Crystal, Space group, System, Method, Remark, Result
Mo₂Ag₂O₇, "C2/m, monoclinic", -, ML-r²SCAN, without LO-TO splitting, highest phonon wavenumber at q = 0 (without LO–TO splitting) 935 1/cm
Sr₂AgBi₂O₆, "P2₁, monoclinic", calculated at 300 K, ML-r²SCAN, -, lattice thermal conductivity κ_pure of isotopically pure material 1.4 W/mK
Al, P6/mmm, dilute In solute, ML-r²SCAN, -, solution energy E_sol (elemental solute reference) 0.8 eV
Sn₂PdO₆, "P4₂/mnm, tetragonal", -, ML-r2SCAN+U and HSE06, -, static dielectric constant ε0 12